Surrogate-model predictions

Within estimated r2SCAN+rVV10, P-1 Ca2V2O7(100) on R-3 MgPdF6(01-12) is found to have an interfacial work of separation of 0.7 J m⁻².
Within estimated r2SCAN+rVV10, a film of As (0001) [R-3m] on NbC (100) [Fm-3m] is found to have an interfacial work of separation of 0.9 J m⁻².